According to ML-r2SCAN+rVV10, K2LiI4 (space group P4/mmm) has an E_f of -1.3 eV atom⁻¹. At the ML-r2SCAN+rVV10 level, BiSbSe2S (space group P-6m2, #187) shows a hole effective mass mh* of 0.5 m₀. At the ML-r2SCAN+rVV10 with HSE06 band edges level, V_Cu in Cu2GaSbS4 (space group Pmn21, #31) (remark: further charges may be stable) shows a charge-state transition level (0/-1) referenced to the VBM of 0.0 eV. At the ML-DFT-r2SCAN level, KYSiTe4 (space group P21, #4) shows a hole effective mass mh* of 0.6 m₀.